# Properties predicted by machine learning (not simulated directly)

ML-r2SCAN+rVV10 gives amorphous Ir54La27Si11Ti8 oxide (remark: a learned potential made the glass) a per-atom formation energy of -2.47 eV/atom.
ML-r2SCAN+rVV10 gives glassy Ge₀.₃₉Te₀.₃₃Se₀.₂₈ (remark: a learned potential made the glass) a Young's modulus (Y) of 22.5 GPa.
ML-r2SCAN+rVV10 gives glassy Nb₀.₄₂Y₀.₃₈Al₀.₁₆Ti₀.₀₄O₁.₉₄ (remark: a learned potential made the glass) a per-atom formation energy of -3.33 eV/atom.
ML-r2SCAN+rVV10 gives the (111) surface of RhNi3 (Pm-3m) a work function of 5.02 eV.
ML-r2SCAN+rVV10 with HSE06 band edges predicts that In (101) in contact with BaO-terminated cubic perovskite-type BaSnO₃ (001) has a Schottky barrier height for electrons of -0.46 eV.
ML-r2SCAN meta-GGA predicts that Al₂MoSc₅ (I4/mcm) has a plasma energy ħω_p of 1.97 eV.
ML-r2SCAN+rVV10 predicts that the (102) face of ordered Cd₀.₅Mg₀.₅Se (I4̄2d) has an ionisation energy of 6.26 eV.
ML-r2SCAN+rVV10 predicts that the Rh (111)/1L-WS₂ junction has an unrelaxed interfacial cleavage energy of 1.45 J/m^2.
ML-r2SCAN meta-GGA gives Sr in dilute solid solution in Mn (I4̄3m) an E_sol relative to the pure solute element of 2.50 eV.
ML-r2SCAN and r2SCAN+rVV10 predicts that V₆AlS₁₂ (Imm2) has an optical permittivity ε_opt of 12.6.
ML-r2SCAN meta-GGA predicts that Ti3N4 (I-43d) has an optical permittivity ε_opt of 16.3.
ML-r2SCAN meta-GGA gives MoY₂O₆ (P3̄) a modulus of elasticity in shear of 66 GPa.
ML-r2SCAN meta-GGA predicts that W₃Si/amorphous SiO₂ (remark: a learned potential made the glass; this method failed a lab check) has an effective gate work function φm,eff of 4.32 eV.
ML-r2SCAN meta-GGA predicts that HfCuNaSe₂S (Cmcm) has a hole mass of 0.57 m0.
ML-r2SCAN+rVV10 gives ZnLa₂N (R3m) a plasma energy ħω_p of 2.63 eV.
ML-r2SCAN meta-GGA predicts that Mg in Mo at 600 K has a grain-boundary segregation free energy ΔG_seg of -0.52 eV.
ML-RPBE predicts that the (0001) face of ReWCaCsO₈ (P3m1) has a DFT-RPBE adsorption energy E_ads of H of 0.48 eV.
ML-r2SCAN with HSE06 band edges gives indium-site magnesium (MgIn) in ordered In₀.₂₅Al₀.₇₅As (P4̄3m) (remark: further charges may be stable) a (0/-1) CTL above the VBM of 0.08 eV.
ML-r2SCAN+rVV10 with HSE06 band edges gives Ag (111) in contact with Al-terminated γ-LiAlO2-type LiAlO₂ (101) a Schottky barrier height for electrons of 3.32 eV.
ML-HSE06 hybrid DFT gives PrRhS3 (Immm) (remark: 4f levels left out) an estimated band gap of 0.86 eV.
ML-DFT (PBEsol) gives Ni₂TcNb₅B₆ (Amm2) an electron-phonon resistivity at 300 K of 35.0 micro-ohm cm.
ML-r2SCAN meta-GGA predicts that Tl₂H₂F₅ (P1̄) has a r2SCAN electronic dielectric constant of 2.92.
ML-r2SCAN meta-GGA gives NaIn2GaF6 (R-3) a hole mass of 2.57 m0.
ML-r2SCAN meta-GGA predicts that Pd₂SnB (P6₂22) has a compression modulus of 143 GPa.
ML-r2SCAN+rVV10 predicts that C₉H₁₀FAgO₂ (P1̄) has an estimated band gap of 3.34 eV.
ML-r2SCAN meta-GGA predicts that AgCu₄Hf (F4̄3m) has a modulus of elasticity in shear of 70 GPa.
ML-HSE06 with spin–orbit coupling predicts that the junction between GaAs and In₀.₀₆₂₅Ga₀.₉₃₇₅As₀.₀₆₂₅P₀.₉₃₇₅ grown on AlP(001) (remark: this method failed a lab check) has an electron barrier from GaAs into In₀.₀₆₂₅Ga₀.₉₃₇₅As₀.₀₆₂₅P₀.₉₃₇₅ of 0.07 eV.
ML-r2SCAN with HSE06 band edges gives V₃Pt/F-terminated diamond (001) (remark: this method failed a lab check) a Schottky barrier height for electrons of 0.67 eV.
ML-r2SCAN meta-GGA predicts that FeGe/BeTe (001) has an interfacial energy γ of 1.63 J/m^2.
ML-HSE06 hybrid DFT gives the (101̄0) face of ErOHSe (P6₃mc) (from the bulk band edges) (remark: 4f levels left out) an ionisation energy of 5.76 eV.
ML-r2SCAN+rVV10 predicts that cubic CaTe (100)/wolframite-type ZnWO₄ (010) (remark: this method failed a lab check) has an interface separation energy of 0.57 J/m^2.
ML-r2SCAN meta-GGA gives KTlGa4Bi2O12 (Pmmn) an optical permittivity ε_opt of 4.75.